Surrogate-model predictions

crystal & theory & remark & result \\
\hline
I4$_{1}$md TaP (103) grown on Cmc2$_{1}$ K$_{2}$S$_{3}$ (100) & estimated r²SCAN+rVV10 & this method failed a lab check: work of separation & interface separation energy 0.91 J m⁻² \\
P6$_{3}$/mmc Mg (10-10) grown on Pm-3m VRh$_{3}$ (111) & estimated r²SCAN+rVV10 & - & interface separation energy 3.14 J m⁻² \\
Pnma IrSi (011) grown on P6/mmm FeSn (10-10) & estimated r²SCAN+rVV10 & - & interface separation energy 2.59 J m⁻² \\
Fddd TiSi$_{2}$ (010) grown on Fm-3m Pd (100) & estimated r²SCAN+rVV10 & - & interface separation energy 4.21 J m⁻² \\
Im-3m Nb (100) grown on P4/mmm SrNb$_{4}$O$_{6}$ (001) & estimated r²SCAN+rVV10 & - & interface separation energy 2.26 J m⁻² \\
Cmce Ga (100) grown on R-3m Bi$_{2}$Te$_{3}$ (0001) & estimated r²SCAN+rVV10 & this method failed a lab check: work of separation & interface separation energy 0.45 J m⁻² \\
I41/amd Mo2N(101) on Pm-3m Ti3InN(110) & estimated r²SCAN+rVV10 & - & interface separation energy 4.86 J m⁻² \\
LiTaO$_{3}$ (11−20) (lithium niobate structure) with an Al (001) overlayer & estimated r²SCAN+rVV10 & this method failed a lab check: a work of adhesion's change between two substrates & work of interfacial separation per unit area 1.17 J m⁻² \\
Fm-3m Al (110) grown on P4$_{1}$32 Ta$_{3}$Al$_{2}$C (100) & estimated r²SCAN+rVV10 & - & interface separation energy 3.51 J m⁻² \\
P4$_{2}$/mnm IrO$_{2}$ (100) grown on Pnma MgB$_{4}$ (101) & estimated r²SCAN+rVV10 & this method failed a lab check: work of separation & interface separation energy 3.13 J m⁻² \\
F-43m CdS(110) on I4/mmm La2O2Te(103) & estimated r²SCAN+rVV10 & - & interface separation energy 0.69 J m⁻² \\
C2/m Ni$_{3}$Sn$_{4}$ (001) grown on Pm-3n V$_{3}$Ge (110) & estimated r²SCAN+rVV10 & - & interface separation energy 3.61 J m⁻² \\
R-3m B (10-11) grown on Fm-3m BaF$_{2}$ (111) & estimated r²SCAN+rVV10 & - & interface separation energy 1.62 J m⁻² \\
Im-3m Fe (110) grown on Pm-3m K$_{3}$OI (100) & estimated r²SCAN+rVV10 & this method failed a lab check: work of separation & interface separation energy 1.46 J m⁻² \\
Fm-3m YSb (100) grown on Pm-3m Ca$_{3}$SnO (100) & estimated r²SCAN+rVV10 & this method failed a lab check: work of separation & interface separation energy 0.81 J m⁻² \\
Pnma IrSi (011) grown on Pm-3m Ba$_{3}$SnO (100) & estimated r²SCAN+rVV10 & - & interface separation energy 2.08 J m⁻² \\
P4mm BaTiO3(110) on P43212 Cu2S(100) & estimated r²SCAN+rVV10 & - & interface separation energy 0.69 J m⁻² \\
Pm-3m NbRh$_{3}$ (110) grown on Cmcm YSi (111) & estimated r²SCAN+rVV10 & - & interface separation energy 3.93 J m⁻² \\
Pm-3m Sr3SnO(100) on P63/mmc LaSeF(0001) & estimated r²SCAN+rVV10 & this method failed a lab check: work of separation & interface separation energy 1.1 J m⁻² \\
Fm-3m Ca (100) grown on Im-3m W (111) & estimated r²SCAN+rVV10 & - & interface separation energy 2.51 J m⁻² \\
Pm-3m KHgF$_{3}$ (110) grown on Pnma YScO$_{3}$ (100) & estimated r²SCAN+rVV10 & - & interface separation energy 1.94 J m⁻² \\
P2$_{1}$/m Nb$_{2}$Se$_{3}$ (10-1) grown on Pm-3m KTaO$_{3}$ (110) & estimated r²SCAN+rVV10 & this method failed a lab check: work of separation & interface separation energy 0.64 J m⁻² \\
Cmcm CrB(021) on Pnma NiSi(001) & estimated r²SCAN+rVV10 & - & interface separation energy 4.59 J m⁻² \\
Pnma GdAlO$_{3}$ (110) grown on R-3c LaAlO$_{3}$ (10-11) & estimated r²SCAN+rVV10 & - & interface separation energy 4.01 J m⁻² \\